Estimated by a model fitted to DFT

With ML-predicted r2SCAN, we obtain for diffusing Bi interstitials in the -1 charge state in 4H-SiC a kinetic barrier to long-range diffusion of 2.08 eV.
Calculations on interstitial Y, q = +3 in SiO2 (α-quartz) with ML-estimated r2SCAN yield a rate-limiting migration barrier of 0.49 eV.
Calculations on the Ru interstitial carrying total charge 0 in rhombohedral LiTaO3 with ML-estimated HSE06 yield a diffusion barrier of 1.43 eV.
With surrogate r2SCAN, we obtain for Cu_int carrying total charge +3 in TiO2 [P42/mnm] (rutile) an activation energy for migration of 0.45 eV.